Properties predicted by machine learning for known or invented materials (not simulated directly).

La2Ir3GaSn4 in No. 115 by ML-r²SCAN => ħω of the lowest plasmon 14 eV
YRu2Zn2B in No. 123 by ML-r²SCAN => ħω of the lowest plasmon 15 eV
Y23Ag21Ir6Ru2 in No. 147 by ML-r²SCAN => ħω of the lowest plasmon 12 eV
Pd2ScAl8 in C2/m by ML-r²SCAN => ħω of the lowest plasmon 16 eV
Sc3HfAu4 in Pmm2 by ML-r²SCAN => ħω of the lowest plasmon 12 eV
Nb5Si3B in No. 193 by ML-r²SCAN => ħω of the lowest plasmon 21 eV
SrPt2Si in No. 194 by ML-r²SCAN => ħω of the lowest plasmon 13 eV
Ta4PdZn in No. 65 by ML-r²SCAN => ħω of the lowest plasmon 19 eV
Sn2Ag6PtZn in C2/m by ML-r²SCAN => ħω of the lowest plasmon 10 eV
Ca3Ag3Au2 in No. 189 by ML-r²SCAN => ħω of the lowest plasmon 8 eV
YSm2Pd4Cu in No. 166 by ML-r²SCAN => ħω of the lowest plasmon 11 eV
Nb2Te5 in No. 10 by ML-r2SCAN+rVV10 => ħω of the lowest plasmon 19 eV